According to an ML model of a dielectric-dependent hybrid+SOC, the interface of PbTi0.25Zr0.75O3 with SrZrO3, strained to PbHfO3 (001) (remark: this method failed a lab check) has a conduction band offset ΔEc (positive if lower in the first layer) of 1.39 eV.
At the ML-DFT-r2SCAN level, a-Sb–Te–Se (21 at.% Sb, 2 at.% Te and 77 at.% Se) (remark: a learned potential made the glass) shows a static k value of 18.4.
At the ML-DFT-r2SCAN level, amorphous Fe78B14Ta8 (remark: a learned potential made the glass) shows a ρ of 8.65 g/cm3.
At the ML-r2SCAN+rVV10 level, RbYGeBr6 in P312, No. 149 shows an electron effective mass m* of 2.9 mₑ.